# Values estimated by a neural network for real and hypothetical materials

Within ML-r²SCAN+rVV10 shifted to the HSE06 gap, P18H12N6NiS4 in P-1 is found to have a birefringence at 589 nm of 0.26.
Within ML-r²SCAN shifted to the HSE06 gap, SrGa₂P₂ in Pbcm is found to have a birefringence at 589 nm of 0.30.
Within ML-r²SCAN+rVV10 shifted to the HSE06 gap, C₄H₁₂B₁₀O₄ in Cmm2 is found to have a birefringence at 589 nm of 0.079.
Within ML-r²SCAN+rVV10 shifted to the HSE06 gap, Tl2CuHgBr6 in I4/m is found to have a birefringence at 589 nm of 0.52.
Within ML-r²SCAN shifted to the HSE06 gap+SOC, BiLaO₃ in P2₁/c is found to have a birefringence at 589 nm of 0.100.
Within ML-r²SCAN+rVV10 shifted to the HSE06 gap, RbAg₂SbCl₆ in P2₁/c is found to have a birefringence at 589 nm of 0.055.
Tc2Ti3Sb(PO4)6 in P1 was studied in ML-r²SCAN+U shifted to the HSE06 gap, where its birefringence at 589 nm equals 0.209.
Si₆H₁₈F₄GeP₂ in P2₁/c was studied in ML-r²SCAN+rVV10 shifted to the HSE06 gap, where its birefringence at 589 nm equals 0.036.
Within ML-r²SCAN shifted to the HSE06 gap, Rb₂InGaF₆ in R-3 is found to have a birefringence at 589 nm of 0.0122.
Within ML-r²SCAN shifted to the HSE06 gap, Ca₃SnP₄O₁₄ in P-1 is found to have a birefringence at 589 nm of 0.045.
Within ML-r²SCAN+rVV10 shifted to the HSE06 gap, Cs₂CeSe₂Cl₂ in I4/mmm is found to have a birefringence at 589 nm of 0.64.
Within ML-r²SCAN+rVV10 shifted to the HSE06 gap, C₁₂H₈N₂O₄Hf in P-1 is found to have a birefringence at 589 nm of 0.49.
Within ML-r²SCAN shifted to the HSE06 gap, CdPu(PO₄)₂ in C2/m is found to have a birefringence at 589 nm of 0.101.
Within ML-r²SCAN shifted to the HSE06 gap, DyYGaAlO6 in P-1 is found to have a birefringence at 589 nm of 0.033.
Ca₂NCl in R-3m was studied in ML-r²SCAN shifted to the HSE06 gap, where its birefringence at 589 nm equals 0.028.
Within ML-r²SCAN+rVV10 shifted to the HSE06 gap, KLiHgTe₂ in I-4m2 is found to have a birefringence at 589 nm of 0.144.
Within ML-r²SCAN shifted to the HSE06 gap+SOC, La₂Te₃ in Pnma is found to have a birefringence at 589 nm of 0.188.
Within ML-r²SCAN shifted to the HSE06 gap, Mg(HSO₄)₂ in P2₁/c is found to have a birefringence at 589 nm of 0.036.
K₆Na₃Li₃P₄O₁₆ in Pbcn was studied in ML-r²SCAN shifted to the HSE06 gap, where its birefringence at 589 nm equals 0.0033.
Na₄Ca₂Cu₂WO₂F₁₆ in P2 was studied in ML-r²SCAN shifted to the HSE06 gap, where its birefringence at 589 nm equals 0.29.
Bi₂Ge₂Se₅ in P-3m1 was studied in ML-r²SCAN shifted to the HSE06 gap+SOC, where its birefringence at 589 nm equals 0.43.
Within ML-r²SCAN+U shifted to the HSE06 gap, CdV₂O(AsO₄)₂ in Pnma is found to have a birefringence at 589 nm of 0.158.
Hg3Sb2Te3Pb3Se6 in P1 was studied in ML-r²SCAN shifted to the HSE06 gap+SOC, where its birefringence at 589 nm equals 0.67.
Within ML-r²SCAN+U+rVV10 shifted to the HSE06 gap, SrCo2Br6 in P-31m is found to have a birefringence at 589 nm of 0.033.
Within ML-r²SCAN shifted to the HSE06 gap, KPd(SO₄)₂ in C2/m is found to have a birefringence at 589 nm of 0.50.
LaScO₃ in R-3c was studied in ML-r²SCAN shifted to the HSE06 gap, where its birefringence at 589 nm equals 0.083.
Within ML-r²SCAN+rVV10 shifted to the HSE06 gap, NaTl₂YCl₆ in R-3 is found to have a birefringence at 589 nm of 0.0224.
Within ML-r²SCAN+rVV10 shifted to the HSE06 gap, C₆H₁₅ClO₂Se in P-1 is found to have a birefringence at 589 nm of 0.080.
Within ML-r²SCAN shifted to the HSE06 gap, Li2RuH5 in Pmn21 is found to have a birefringence at 589 nm of 0.52.
PbLaBiO₆ in P312 was studied in ML-r²SCAN shifted to the HSE06 gap, where its birefringence at 589 nm equals 0.067.
C₉H₉Br₅O in P-1 was studied in ML-r²SCAN+rVV10 shifted to the HSE06 gap, where its birefringence at 589 nm equals 0.235.
Within ML-r²SCAN+rVV10 shifted to the HSE06 gap, K₈Zn₃SiC₂Se₁₂ in C2 is found to have a birefringence at 589 nm of 0.210.